Machine-learning estimates:

We ran ML-HSE06 on the (10-1) surface plane of As2MnTe4 (C2/m, no. 12) (from the bulk band edges) and found that its valence band maximum below the vacuum level is 4.95 eV.